TiW (100) [bcc (100)] deposited on Ca2ZnN2 (001) was studied in ML-r2SCAN+rVV10 with HSE06 band edges (remark: this method failed a lab check), where its n-type SBH equals 0.48 eV.
Within ML-r2SCAN+rVV10 with HSE06 band edges, P63/mmc Nd(0001) on P212121 As2O5(100) (remark: this method failed a lab check; 4f levels left out) is found to have an n-type SBH of 0.00 eV.
P63/mmc Nb2AlC(0001) on I-42d CuGaSe2(110) was studied in ML-r2SCAN+rVV10 with HSE06 band edges (remark: this method failed a lab check), where its n-type SBH equals 0.13 eV.
Within ML-r2SCAN+rVV10 with HSE06 band edges, Cmcm YSi(010) on F-43m TiPtGe(110) (remark: this method failed a lab check) is found to have an n-type SBH of 1.11 eV.
Within ML-r2SCAN+rVV10 with HSE06 band edges, NbAs (001) deposited on GaAs (110) (remark: this method failed a lab check) is found to have an n-type SBH of 0.87 eV.
TiB2 (10-11) deposited on CaZrO3 (100) was studied in ML-r2SCAN+rVV10 with HSE06 band edges (remark: this method failed a lab check), where its n-type SBH equals 1.43 eV.
Within ML-r2SCAN+rVV10 with HSE06 band edges, P63/mmc V2GaC(0001) on I4/mmm XeF2(101), fit 2 (remark: this method failed a lab check) is found to have an n-type SBH of 1.35 eV.
Within ML-r2SCAN+rVV10 with HSE06 band edges, P63/mmc Mo2GaC(0001) on C2/c YNbO4(010) (remark: this method failed a lab check) is found to have an n-type SBH of 0.85 eV.
Fm-3m Cu(110) on P-4m2 AlInP2(112) [zincblende (110)] was studied in ML-r2SCAN+rVV10 with HSE06 band edges (remark: this method failed a lab check), where its n-type SBH equals 1.04 eV.
Within ML-r2SCAN+rVV10 with HSE06 band edges, Fm-3m NiSi2(110) on R-3m KPrO2(0001) (remark: this method failed a lab check; 4f levels left out) is found to have an n-type SBH of 4.23 eV.
Within ML-r2SCAN+rVV10 with HSE06 band edges, Fm-3m Pt(110) on P63/mmc Al5C3N(0001) (remark: this method failed a lab check) is found to have an n-type SBH of 1.10 eV.
Within ML-r2SCAN+rVV10 with HSE06 band edges, TbZn (111) deposited on GeSe (100) (remark: this method failed a lab check; 4f levels left out) is found to have an n-type SBH of 0.32 eV.
Within ML-r2SCAN+rVV10 with HSE06 band edges, tetragonal MoO2 (100) deposited on AlGaN2 (100) [wurtzite (11-20)] (remark: this method failed a lab check) is found to have an n-type SBH of 2.24 eV.
HfSiS (001) deposited on AlN (10-10), coincidence cell 4 was studied in ML-r2SCAN+rVV10 with HSE06 band edges (remark: this method failed a lab check), where its n-type SBH equals 3.44 eV.
Fm-3m Au(111) on R-3 MgPSe3(0001), fit 2 was studied in ML-r2SCAN+rVV10 with HSE06 band edges (remark: this method failed a lab check), where its n-type SBH equals 0.93 eV.
Within ML-r2SCAN+rVV10 with HSE06 band edges, Im-3m Cr(111) on Fm-3m NaBr(100) (remark: this method failed a lab check) is found to have an n-type SBH of 0.95 eV.